- β-(Al0.75In0.25)2O3/β-Al0.75In0.25GaO3 heterojunction, coherently strained to (−201)-oriented β-Al0.75In0.25GaO3: an ML model of a dielectric-dependent hybrid + SOC (remark: this method failed a lab check) hole barrier from the first layer into the second -0.10 eV
- Na3Sr2Be2Au3S7 [P2_1, monoclinic]: ML-DFT (r2SCAN) shear modulus 15.4 GPa
- Ca2V4Cr8InMoO24 [P-1, triclinic]: ML-hybrid DFT (HSE06) electronic permittivity 5.31
- amorphous SiO2–HfO2 dielectric stack incorporating a layer of Ce–Ge–O with cation fractions of 75% Ce and 25% Ge: ML-DFT (r2SCAN) (remark: a learned potential made the glass; this method failed a lab check; the HfO2 is largely crystalline) threshold shift -0.467 V